{"compound": "non-crystalline Hf-Y-Mg-Al-O (cation ratio Hf:Y:Mg:Al = 49:25:17:9)", "method": "ML-r2SCAN+rVV10", "remark": "a learned potential made the glass", "modulus of elasticity [GPa]": 136}
{"compound": "HfMo₂ on top of InAlP₂(110)", "method": "ML-r2SCAN with HSE06 band edges", "remark": "this method failed a lab check", "n-SBH [eV]": 0.91}
{"compound": "In2Ta2Te5", "space_group": "Amm2", "method": "ML-r²SCAN", "E_f [eV/atom]": -0.35}
{"compound": "non-crystalline (Zr₀.₃₄Ti₀.₃₃Si₀.₃₃)O₂", "method": "ML-r2SCAN+rVV10", "remark": "a learned potential made the glass", "dens. [g/cm³]": 3.84}
{"compound": "SrMg₄Ag₅S₃F₉", "space_group": "#129", "method": "ML-r²SCAN", "m_e* [m_0]": 0.41}
{"compound": "intermetallic Ta₃V₂W", "space_group": "#11", "method": "ML-r²SCAN", "E_f [eV/atom]": -0.03}
{"compound": "platinum yttrium oxide (Pt₄Y₃O₅)", "space_group": "#146", "system": "(32̄1̄2) surface plane", "method": "ML-RPBE", "carbon adsorption energy calculated with the RPBE functional [eV]": 2.66}
{"compound": "HfSi₆Mn₂", "space_group": "#12", "method": "ML-r²SCAN", "modulus of elasticity in shear [GPa]": 117}
{"compound": "Ge₂AlN", "space_group": "#166", "method": "ML-r2SCAN+rVV10", "Drude plasma frequency [eV]": 3.52}
{"compound": "amorphous Se66Ti34 oxide", "method": "ML-r2SCAN with HSE06's shift", "remark": "a learned potential made the glass; this method failed a lab check", "estimated Tauc optical gap [eV]": 3.96}
{"compound": "interface of In₀.₅Ga₀.₅As₀.₅₆₂₅Sb₀.₄₃₇₅ with AlAs on InAs(001)", "method": "ML-HSE06 + spin-orbit coupling", "remark": "this method failed a lab check", "conduction band lineup (AlAs measured from In₀.₅Ga₀.₅As₀.₅₆₂₅Sb₀.₄₃₇₅) [eV]": 0.43}
{"compound": "scandium hafnium nitride (ScHf₂N₃)", "space_group": "#186", "method": "ML-GGA-PBEsol", "modulus of elasticity in shear [GPa]": 184}
{"compound": "cubic SrSe(100) covered by hexagonal ZnO(101̄0)", "method": "ML-r2SCAN+rVV10 with HSE06 band edges", "valence band lineup (ZnO measured from SrSe) [eV]": -1.20}
{"compound": "a-Be₀.₆Nb₀.₄O₁.₆/Si gate stack", "method": "ML-r2SCAN with hybrid band edges", "remark": "a learned potential made the glass; this method failed a lab check", "ΔE_c (barrier for electrons) [eV]": 0.56}
{"compound": "MoNi4 on AlSb(110)", "method": "ML-r2SCAN with HSE06 band edges", "remark": "this method failed a lab check", "n-SBH [eV]": 0.91}
{"compound": "Cc BiScO3(010) on F-43m ZnTe(110)", "method": "ML-r2SCAN+rVV10", "remark": "this method failed a lab check", "work of interfacial separation [J/m^2]": 0.63}